# Predictions of a model fitted to DFT for real and hypothetical materials (not first-principles results)

crystal  method  remark  work of separation [J/m²]
orthorhombic molybdenum trioxide (100) deposited on orthorhombic barium titanate (100)  ML-r2SCAN+rVV10  this method failed a lab check  0.57